Machine-learning estimates, not calculations

Crystal & Method & Remark & W_sep [J m⁻²] \\
\hline
Fddd TiGe2(111) on P63/mmc Nb2AlC(0001) & estimated r2SCAN+rVV10 & - & 3.91 \\
cubic Fe(110)/cubic Pt(111) interface & estimated r2SCAN+rVV10 & - & 5.06 \\
hexagonal TaS2(0001)/cubic Rb2O(100) interface & estimated r2SCAN+rVV10 & this method failed a lab check: work of separation & 0.71 \\
hexagonal Cr2AlC(0001)/tetragonal CrO2(110) interface & estimated r2SCAN+rVV10 & - & 3.01 \\
tetragonal Cu2CdSnTe4(101)/rhombohedral SnSb2Te4(0001) interface & estimated r2SCAN+rVV10 & - & 0.27 \\
P63mc MoN(10-10) on P-6m2 NbN(10-12) & estimated r2SCAN+rVV10 & - & 4.64 \\
cubic Co2MnAl(100)/cubic InP(100) interface & estimated r2SCAN+rVV10 & this method failed a lab check: work of separation & 2.97 \\
I41/a BaMoO4(001) on F-43m BeTe(110) & estimated r2SCAN+rVV10 & - & 0.63 \\
P63/mcm Ti5Si3(10-10) on Fm-3m GeTe(110) & estimated r2SCAN+rVV10 & this method failed a lab check: work of separation & 2.7 \\
cubic C(110)/cubic FeSi(110) interface & estimated r2SCAN+rVV10 & - & 4.23 \\
Sn(100)/B-terminated aluminium diboride-type MgB2(10−14) interface & estimated r2SCAN+rVV10 & this method has passed no lab check, and failed one on pairs that react & 1.33 \\
orthorhombic IrSi(010)/hexagonal Sr(0001) interface & estimated r2SCAN+rVV10 & - & 2.54 \\
hexagonal ZrB2(10-11)/cubic HgPo(100) interface & estimated r2SCAN+rVV10 & - & 1.93 \\
rhombohedral PtCoO2(0001)/trigonal SrMg2N2(0001) interface & estimated r2SCAN+rVV10 & this method failed a lab check: work of separation & 3.06 \\
cubic HfRu(100)/tetragonal ZnF2(110) interface & estimated r2SCAN+rVV10 & this method failed a lab check: work of separation & 2.91 \\
trigonal Co2AlSi2(11-20)/cubic HfMo2(110) interface & estimated r2SCAN+rVV10 & - & 4.18 \\